Neural-network predictions for known or invented materials

We ran ML-r²SCAN with HSE06 band edges on the phosphorus self-interstitial (P_i) in orthorhombic ordered Ga0.25Al0.75P (Pmn21) (remark: further charges may be stable) and found that its donor level (0/+1) below E_c is 1.21 eV. When iron replacing copper (Fe_Cu) in tetragonal Cu2S is calculated with ML-r²SCAN with HSE06 band edges (remark: further charges may be stable), the donor level (0/+1) below E_c is 0.73 eV. We ran ML-r²SCAN with HSE06 band edges on a hydrogen interstitial (H_i) in orthorhombic GaNOZn (Pca21) (remark: further charges may be stable) and found that its donor level (0/+1) below E_c is 0.01 eV. When iodine replacing selenium (I_Se) in orthorhombic Pd3Se8V2 (Pbam) is calculated with ML-r²SCAN with HSE06 band edges (remark: further charges may be stable), the donor level (0/+1) below E_c is 0.31 eV. When tin replacing arsenic (Sn_As) in triclinic As4FeSi4 (P1) is calculated with ML-r²SCAN with HSE06 band edges (remark: further charges may be stable), the donor level (0/+1) below E_c is 1.32 eV. We ran ML-r²SCAN with HSE06 band edges on Cl on O's site in SrCrO4 (I41/a) (remark: further charges may be stable) and found that its donor level (0/+1) below E_c is 1.80 eV. When a cobalt antisite on the copper site (Co_Cu) in kesterite CoCu2Se4Sn is calculated with ML-HSE06 (remark: further charges may be stable), the donor level (0/+1) below E_c is 0.24 eV. We ran ML-HSE06 on bromine replacing oxygen (Br_O) in monoclinic BaGa2O8Si2 (C2/c) (remark: further charges may be stable) and found that its donor level (0/+1) below E_c is 1.41 eV. We ran ML-HSE06 on Br on Se's site in Ba2PtSe (R-3m) (remark: further charges may be stable) and found that its donor level (0/+1) below E_c is 0.04 eV. We ran ML-HSE06 on Sb on Se's site in YScSe3 (C2/m) (remark: further charges may be stable) and found that its donor level (0/+1) below E_c is 0.95 eV. We ran ML-r²SCAN with HSE06 band edges on N on O's site in CaSiO3 (P-1) (remark: further charges may be stable) and found that its donor level (0/+1) below E_c is 5.36 eV. We ran ML-r²SCAN with HSE06 band edges on manganese replacing calcium (Mn_Ca) in trigonal CaNi2O3 (P-3m1) (remark: further charges may be stable) and found that its donor level (0/+1) below E_c is 2.97 eV. We ran ML-HSE06 on bismuth replacing tin (Bi_Sn) in triclinic ordered SnSe0.25Te0.75 (P-1) (remark: further charges may be stable) and found that its donor level (0/+1) below E_c is 0.01 eV. We ran ML-DD-RSH-CAM on an antimony antisite on the aluminum site (Sb_Al) in orthorhombic AlCa3Sb3 (Cmce) (remark: further charges may be stable) and found that its donor level (0/+1) below E_c is 0.51 eV. We ran ML-HSE06 on a sulfur antisite on the barium site (S_Ba) in monoclinic Ag5Ba2LuS6 (C2/m) (remark: further charges may be stable) and found that its donor level (0/+1) below E_c is 2.08 eV. When fluorine replacing tellurium (F_Te) in tetragonal ordered BeTe0.6Se0.4 (I-4m2) is calculated with ML-r²SCAN with HSE06 band edges (remark: further charges may be stable), the donor level (0/+1) below E_c is 0.78 eV.